Machine-learning estimates, not calculations

[ML-estimated r2SCAN+rVV10] P4/nmm ZrSiSe(001) on Pm-3m Ni3Ge(111): ideal work of separation = 1.1 J/m²
[ML-estimated r2SCAN+rVV10] interface between Co (0001) and SnO2-terminated BaSnO3 (001) (remark: this method failed a lab check: a work of adhesion's change between two substrates): ideal work of separation = 2 J/m²
[ML-estimated r2SCAN+rVV10] P21/c MoO2(010) on P4/mmm BaNb4O6(001): ideal work of separation = 1.5 J/m²
[ML-estimated r2SCAN+rVV10] Fd-3m NdMg2(111) on P63/mmc Ta2GaC(0001): ideal work of separation = 3.2 J/m²
[ML-estimated r2SCAN+rVV10] PtCoO2 (01-12)/Be (10-10): ideal work of separation = 2.9 J/m²
[ML-estimated r2SCAN+rVV10] LaZn5 (10-10)/TaB (010): ideal work of separation = 3.8 J/m²
[ML-estimated r2SCAN+rVV10] LaSeF (0001)/NdPO4 (001): ideal work of separation = 0.9 J/m²
[ML-estimated r2SCAN+rVV10] Cu (110)/TlCl (100) (remark: this method failed a lab check: work of separation): ideal work of separation = 0.7 J/m²
[ML-estimated r2SCAN+rVV10] Mo (111)/Hf5Si3 (0001): ideal work of separation = 5.3 J/m²
[ML-estimated r2SCAN+rVV10] Nb3Se4 (11-20)/IrO2 (101): ideal work of separation = 1.7 J/m²
[ML-estimated r2SCAN+rVV10] LaSb (100)/RbIO3 (11-20) (remark: this method failed a lab check: work of separation): ideal work of separation = 0.8 J/m²
[ML-estimated r2SCAN+rVV10] TlErS2 (0001)/Ge (111): ideal work of separation = 0.6 J/m²
[ML-estimated r2SCAN+rVV10] CuAu3 (111)/Pt3Si (11-1): ideal work of separation = 2.8 J/m²
[ML-estimated r2SCAN+rVV10] Co(0001) on VB(101) (CrB structure) (remark: this method has passed no lab check, and failed one on pairs that react): ideal work of separation = 4.3 J/m²
[ML-estimated r2SCAN+rVV10] PrH2 (110)/TiC (100): ideal work of separation = 1.6 J/m²
[ML-estimated r2SCAN+rVV10] Cu (100)/YCu5 (10-10): ideal work of separation = 2.9 J/m²